Machine-learning estimates, not calculations

compound  system  functional  remark  result
B3 AlAs  extra, interstitial As atom paired with an extra, interstitial Cl atom  ML-HSE06  shallow levels aren't counted  +2/0 thermodynamic level (from VBM) 0.68 eV
β-Ga2O3  Mo_Ga substitution beside Al on the Ga site  ML-predicted HSE06  -  binding energy (positive if they attract) (Al_Ga(0) + Mo_Ga(+3) → Al_Ga–Mo_Ga(+3)) -0.08 eV
α-Al2O3  In_Al substitution next to W on the Al site  surrogate HSE06  -  energy released by the reaction In_Al(0) + W_Al(+3) → In_Al–W_Al(+3) 0 eV
bixbyite In2O3  indium vacancy beside hafnium at an indium site  ML-HSE06  -  binding energy, neutral complex from neutral partners 1.26 eV